ML estimates for possibly hypothetical materials (not simulated directly).

With ML-r2SCAN with spin–orbit coupling, we obtain for Na5SbO5 (space group #5) a r²SCAN energy gap with spin-orbit interaction of 2.33 eV.